Compound	Symmetry	Method	Result
PbAuMg2	Pm	ML-r²SCAN	cohesion energy calculated with SO coupling 2.6 eV per atom
Cs2NaGeOF5	I4mm	ML-r2SCAN shifted to the HSE06 gap	direct absorption edge (α = 1 μm⁻¹) 6.0 eV
TaInB4	P-6	ML-r²SCAN	imaginary part of the interband dielectric function at 2 eV 20
RuZn2Al3	P4/mmm	ML-r²SCAN	logarithmic volume derivative of the magnetic moment 2.2